Estimated by a model fitted to DFT

{"formula": "Cd(0001) on top of Mo-terminated Mo3Si(001)", "xc": "surrogate r2SCAN+rVV10", "remark": "this method has passed no lab check, and failed one on pairs that react", "work of separation W_sep [J/m²]": 2.21}
{"formula": "TiN(100) on a ZrRu(110) substrate", "xc": "surrogate r2SCAN+rVV10", "work of separation W_sep [J/m²]": 2.39}
{"formula": "TaSi2(0001) on a PdGe(101) substrate", "xc": "surrogate r2SCAN+rVV10", "work of separation W_sep [J/m²]": 3.11}
{"formula": "Bi2Ru2O7(110) on a FeRh(110) substrate", "xc": "surrogate r2SCAN+rVV10", "work of separation W_sep [J/m²]": 3.01}
{"formula": "SrNb4O6(001) on a LiGa(100) substrate", "xc": "surrogate r2SCAN+rVV10", "work of separation W_sep [J/m²]": 1.63}
{"formula": "P-3m1 ZrTe2(0001) on Pnma PtSi(101)", "xc": "surrogate r2SCAN+rVV10", "work of separation W_sep [J/m²]": 0.8}
{"formula": "Hf2Si(001) on a Ti(10-10) substrate", "xc": "surrogate r2SCAN+rVV10", "work of separation W_sep [J/m²]": 4.34}
{"formula": "Fd-3m ZrW2(111) on I4/mcm V5Si3(101)", "xc": "surrogate r2SCAN+rVV10", "work of separation W_sep [J/m²]": 5.52}
{"formula": "Hf2Te(001) on a MoC(11-20) substrate", "xc": "surrogate r2SCAN+rVV10", "work of separation W_sep [J/m²]": 2.27}
{"formula": "Pbcn Mo2C(101) on P63/mmc Zr2N2S(0001)", "xc": "surrogate r2SCAN+rVV10", "remark": "this method failed a lab check: work of separation", "work of separation W_sep [J/m²]": 2.74}
{"formula": "P63/mmc Hf(10-10) on P-62m CaAgP(10-10)", "xc": "surrogate r2SCAN+rVV10", "remark": "this method failed a lab check: work of separation", "work of separation W_sep [J/m²]": 2.83}
{"formula": "Cmcm Nb2B3(010) on P42/mnm MgF2(101)", "xc": "surrogate r2SCAN+rVV10", "remark": "this method failed a lab check: work of separation", "work of separation W_sep [J/m²]": 0.82}
{"formula": "Pnma BaCO3(100) on Fm-3m Li2S(111)", "xc": "surrogate r2SCAN+rVV10", "work of separation W_sep [J/m²]": 0.48}
{"formula": "Ga2AsP(001) [zincblende (100)] on a WS2(0001) substrate", "xc": "surrogate r2SCAN+rVV10", "work of separation W_sep [J/m²]": 0.31}
{"formula": "P6/mmm SrPd5(0001) on Fdd2 PtF4(100)", "xc": "surrogate r2SCAN+rVV10", "remark": "this method failed a lab check: work of separation", "work of separation W_sep [J/m²]": 2.49}
{"formula": "VRh3(111) on a Rb2S(111) substrate", "xc": "surrogate r2SCAN+rVV10", "remark": "this method failed a lab check: work of separation", "work of separation W_sep [J/m²]": 0.53}